amorphous Ta58Sb42 oxide was studied in ML-r2SCAN meta-GGA (remark: a learned potential made the glass), where its static relative permittivity equals 17.3.

Within ML-r2SCAN meta-GGA, amorphous zirconium titanium oxide (Ti/(Zr+Ti) = 0.41) (remark: a learned potential made the glass) is found to have a static relative permittivity of 26.0.

a-BSiTiOx (B:Si:Ti = 73:15:12) was studied in ML-r2SCAN meta-GGA (remark: a learned potential made the glass), where its static relative permittivity equals 4.47.

Within ML-r2SCAN meta-GGA, a-Si-Al-O-N (cation ratio Si:Al = 63:37, N/(N+O) = 0.18) (remark: a learned potential made the glass) is found to have a static relative permittivity of 6.11.

amorphous Ti62Al31Te7 oxide was studied in ML-r2SCAN meta-GGA (remark: a learned potential made the glass), where its static relative permittivity equals 21.1.

a-SiScCaOx (Si:Sc:Ca = 45:43:12) was studied in ML-r2SCAN meta-GGA (remark: a learned potential made the glass), where its static relative permittivity equals 10.3.

Within ML-r2SCAN meta-GGA, Ti–Ge–Sb amorphous alloy (78 at.% Ti, 16 at.% Ge and 6 at.% Sb) (remark: a learned potential made the glass) is found to have a static relative permittivity of 17.9.

a-CaZnGeSnOx (Ca:Zn:Ge:Sn = 43:30:17:10) was studied in ML-r2SCAN meta-GGA (remark: a learned potential made the glass), where its static relative permittivity equals 12.6.

Within ML-r2SCAN meta-GGA, a-SnSiMgOx (Sn:Si:Mg = 69:17:14) (remark: a learned potential made the glass) is found to have a static relative permittivity of 12.4.

amorphous silicon sodium aluminum oxide (Na/(Si+Na+Al) = 0.11, Al/(Si+Na+Al) = 0.04) was studied in ML-r2SCAN meta-GGA (remark: a learned potential made the glass), where its static relative permittivity equals 4.48.

Within ML-r2SCAN meta-GGA, amorphous Hf62Mg38 oxide (remark: a learned potential made the glass) is found to have a static relative permittivity of 16.7.

amorphous Zr58Al27Co15 oxide was studied in ML-r2SCAN meta-GGA (remark: a learned potential made the glass), where its static relative permittivity equals 18.5.

Within ML-r2SCAN meta-GGA, amorphous Si70Ti30 oxynitride with 19% N (remark: a learned potential made the glass) is found to have a static relative permittivity of 7.9.

amorphous P70Zn30 oxynitride with 44% N was studied in ML-r2SCAN meta-GGA (remark: a learned potential made the glass), where its static relative permittivity equals 7.7.

amorphous Ca73Zr23Sc4 oxide was studied in ML-r2SCAN meta-GGA (remark: a learned potential made the glass), where its static relative permittivity equals 15.9.

amorphous Te71Ta29 oxide was studied in ML-r2SCAN meta-GGA (remark: a learned potential made the glass), where its static relative permittivity equals 23.1.